Estimates from a network trained on simulations (not simulated directly).

GaSi3 [P-1] | ML-r2SCAN+rVV10 | G-modulus: 51 GPa
CrCdSbSe [R-3m] | ML-r2SCAN+rVV10 | G-modulus: 17 GPa
PbSnO3/Ba0.5Sr0.5Zr0.5Ge0.5O3 on Sr0.5Pb0.5ZrO3(001) | an ML model of a dielectric-dependent hybrid+SOC (remark: this method failed a lab check) | conduction band offset E_c(Ba0.5Sr0.5Zr0.5Ge0.5O3) − E_c(PbSnO3): 2.3 eV
ZnFe2S4 (zinc iron sulfide) [Ama2], neutral Fe vacancy (VFe), Fe-rich | ML-r2SCAN meta-GGA | ΔE_f: 3.1 eV
Ce3BeCrS7 (cerium beryllium chromium sulfide) [P63] | ML-r2SCAN meta-GGA | compression modulus: 60 GPa
Y2MnAl3 intermetallic [R-3m], (01-15) surface | ML-r2SCAN meta-GGA | work function φ: 3.6 eV
crystalline HfNbC2 gate on a-HfO2, interfacial oxygen 7 nm⁻² | ML-r2SCAN meta-GGA (remark: a learned potential made the glass) | work of separation W_sep without relaxation: 2.9 J/m²
amorphous Nb82Li10Si8 oxynitride with 50% N | ML-r2SCAN+rVV10 (remark: a learned potential made the glass) | formation energy E_f: -2.0 eV atom⁻¹
ScPd3/ZnTe (110) | ML-r2SCAN meta-GGA | interfacial energy per unit area (γ_int): 0.4 J/m²
LaPd2Sn3 intermetallic [Pbcm] | ML-r2SCAN meta-GGA | compression modulus: 89 GPa
ScAuSn4Ge2 (scandium gold tin germanide) [R-3m] | ML-r2SCAN meta-GGA | G-modulus: 23 GPa
ErCu4Au intermetallic [F-43m] | ML-r2SCAN meta-GGA | resistivity ρ at 300 K: 25 μΩ cm